Surrogate-model predictions

Task: estimate the ML-predicted HSE06 result for the nearest-neighbour pair of the In-on-Zr substitution and Ga occupying one Zr site in monoclinic ZrO2 [P21/c] (remark: shallow levels aren't counted).
Answer: transition level above valence band (+1/0) 0.42 eV